Surrogate-model predictions

Within surrogate HSE06, Se on As's site next to interstitial C in zinc-blende GaAs (F-43m) is found to have a binding energy (positive if they attract) (Se_As(+1) + C_i(-1) → Se_As–C_i(0)) of 0.66 eV.
Within ML-HSE06, Cu at the Y position paired with Hf at the Y position in cubic yttrium sesquioxide is found to have a binding energy (positive if they attract) (Cu_Y(-1) + Hf_Y(+1) → Cu_Y–Hf_Y(0)) of 0.52 eV.
Within ML-estimated r2SCAN, interstitial Co (Co_{i}) diffusion in ordered zinc-blende SiGe (q=+3) is found to have a migration barrier of 0.99 eV.
Within ML-estimated r2SCAN, migration of the Cl_{N}–V_{N} pair in wurtzite aluminium nitride (q=+3) is found to have a migration barrier of 4.44 eV.
Within surrogate HSE06, Ca at the C position paired with the Be interstitial in 4H-carborundum (P63mc) is found to have a binding energy (positive if they attract) (Ca_C(0) + Be_i(+2) → Ca_C–Be_i(+2)) of 1.79 eV.
Hf at the Al position paired with the Na interstitial in corundum (aluminum(III) oxide) was studied in ML-HSE06, where its binding energy (positive if they attract) (between neutral defects) equals 2.16 eV.
Within surrogate HSE06, Na at the Zn position paired with Re at the Zn position in sphalerite zinc monoselenide is found to have a binding energy (positive if they attract) (between neutral defects) of 2.19 eV.
S at the O position paired with Sr at the Sn position in rutile tin(IV) oxide (P42/mnm) was studied in ML-estimated HSE06 (remark: shallow levels aren't counted), where its transition level above valence band (+4/+2) equals 1.22 eV.